Machine-learning estimates, not calculations

bixbyite In2O3, complex of N at an interstitial site and a single Sn atom replacing In at nearest-neighbour separation; ML-predicted HSE06 (remark: shallow levels aren't counted); transition level above valence band (+1/0) 1.76 eV
tetragonal SnO, one Lu atom in place of a host Sn atom with Zn on the Sn sublattice as its nearest neighbour; estimated HSE06 (remark: shallow levels aren't counted); 0/-1 level relative to the VBM 0.1 eV
cubic Y2O3 (Ia-3), C_O-Cl_i complex; estimated HSE06 (remark: shallow levels aren't counted); ε(+1/0) above the valence band maximum 3.34 eV
HfZrO4 (Pc), Lu on Hf's site next to Se on O's site, an ordered alloy; surrogate HSE06 (remark: shallow levels aren't counted); transition level above valence band (+1/-1) 2.05 eV
crystalline InGaZnO4, with Ga and Zn ordered in rows, single S atom replacing O and Mg substituting for In on neighbouring sites; ML-predicted HSE06 (remark: shallow levels aren't counted); thermodynamic charge transition level (+1/-1) from the valence band 1.6 eV
β-Si3N4 (P63/m), complex of substitutional zinc on the silicon sublattice and zirconium substituting for silicon; ML-predicted HSE06 (remark: shallow levels aren't counted); -1/-2 level relative to the VBM 1.54 eV
zircon-type ZrSiO4, Ge on Zr's site next to La on Si's site; ML-HSE06 (remark: shallow levels aren't counted); -1/-2 thermodynamic level (from VBM) 5.35 eV
hexagonal La2O3, 1NN complex of Nb occupying one La site with Mn at a site normally held by La; ML-predicted HSE06 (remark: shallow levels aren't counted); thermodynamic charge transition level (+2/+1) from the valence band 2.36 eV